crystal  symmetry  system  method  remark  result
ScTi5Ga6  C2/m  -  ML-r2SCAN meta-GGA  -  elastic stiffness constant C12 85 GPa
CuPt3  I4mm  -  ML-r2SCAN meta-GGA  -  largest phonon DOS gap 0 cm^-1
indium(II) oxide  No. 194  -  ML-r2SCAN+SOC  -  spin-splitting parameter α of the conduction band 0.000 eV Å
CaZn2Sb2  P21  at 300 K  ML-r2SCAN+rVV10  -  heat capacity at constant volume (C_v) 1.6 MJ/(m³ K)
RhPdZnGa  No. 99  -  ML-r2SCAN meta-GGA  -  imaginary part of the interband dielectric function at 0.5 eV 34
La₄MnSe₂S  No. 10  -  ML-r2SCAN+rVV10  -  imaginary part of the interband dielectric function at 0.5 eV 46
Y2Rh2Ga3Al  Cm  -  ML-r2SCAN meta-GGA  -  width of the hyperbolic region 0.00 eV
Ti4TaRh  I422  -  ML-r2SCAN meta-GGA  -  luminous transmittance T_lum for a 10 nm thin film 21 %
Mg8RhPd2  Immm  -  ML-r2SCAN meta-GGA  -  dip reflectivity R_dip 52 %
cobalt monoarsenide  No. 36  -  ML-r2SCAN meta-GGA  -  real part of the dielectric function at 633 nm 5
Ba₅CaO₆  No. 12  Bi_O, in the growth that favours it most  ML-r2SCAN with HSE06 band edges  further charges may be stable  defect formation energy at the valence band maximum (q = 0) 3.0 eV
YMn₂Si₂Bi  No. 123  -  ML-DFT (PBEsol)  -  largest site-resolved magnetic moment 1.4 μB
Ba₃YLu₂MnC₇  No. 10  -  ML-r2SCAN meta-GGA  -  Pugh's ratio B/G 2.1
LaSnNbO₆  No. 163  -  ML-HSE06 hybrid DFT  -  estimated smallest same-k valence-to-conduction gap with SOC 4.7 eV
Zr4Mn3Tl8SnS16  I-42m  at 300 K  ML-r2SCAN+rVV10  -  κ_ph ∥ c 0.4 W m⁻¹ K⁻¹
CsCrNb₂O₇  No. 13  -  ML-r2SCAN+U  -  volume scaling exponent of the magnetic moment 0.1
BaSnGa₄O₈  No. 44  -  ML-r2SCAN+SOC  -  spin splitting of the conduction band 9 meV
Co₃RuGa₈  No. 10  -  ML-r2SCAN meta-GGA  -  optical reflectivity R at 450 nm 43 %
LaNi2Ba9  P6/mmm  -  ML-r2SCAN meta-GGA  -  imaginary part of the interband dielectric function at 1.25 eV 21
HfNb₂Mg₄  No. 139  -  ML-r2SCAN meta-GGA  -  Drude plasma energy (maximum over directions) 4.0 eV
C₁₈H₂₁O₆P  No. 1  -  ML-r2SCAN+rVV10  -  estimated volumetric deformation potential of the energy gap 0.9 eV
Sr8InFe6Ag4Ir2  P4/mmm  -  ML-r2SCAN meta-GGA  -  elastic stiffness constant C12 26 GPa
Cs₂SiSe₂S  No. 12  -  ML-r2SCAN+rVV10  -  modulus of elasticity 16 GPa
Sc₈Cd₇HgAs₈Se₈  No. 160  -  ML-r2SCAN+rVV10 and r2SCAN  -  hole Fröhlich coupling constant 0.7
GdAl₂O₄Cl  No. 2  at 300 K  ML-r2SCAN meta-GGA  -  phonon thermal conductivity for a grain size of 100 nm 4.0 W m⁻¹ K⁻¹
Si27H41NO8S  P1  -  ML-r2SCAN+rVV10 shifted to the HSE06 gap  -  E_onset (direct absorption, α = 10/μm) 4.1 eV
BiYTe₃  No. 160  -  ML-r2SCAN+rVV10 and r2SCAN  -  hole Fröhlich coupling constant 1.0
AgAuScInO₄  No. 160  -  ML-r2SCAN+rVV10 shifted to the HSE06 gap  -  refractive index in the long-wavelength limit 2.3
LiPd6Al  Fm-3m  -  ML-r2SCAN meta-GGA  -  color coordinate L* 83
CoPtSe₂  No. 53  -  ML-r2SCAN meta-GGA  -  negative ratio of transverse to axial strain 0.34
SrPd2Ca4  I-42m  -  ML-r2SCAN meta-GGA  -  formation energy with SOC -0.4 eV per atom
C₁₅H₁₁MnN₁₂  No. 2  -  ML-r2SCAN+rVV10  -  energy separation between the two highest valence bands 0.11 eV